| formula | space group | functional | ε_s |
|---|---|---|---|
| K₆Na₄Cd₁₀Te₁₅ | C2/c, no. 15 | ML-DFT-r2SCAN | 12.4 |